Predictions of a model fitted to DFT for known or invented materials (not simulated directly):

When Y3NiSe2 in Immm is calculated with ML-r²SCAN, the estimated bandgap is 0.00 eV.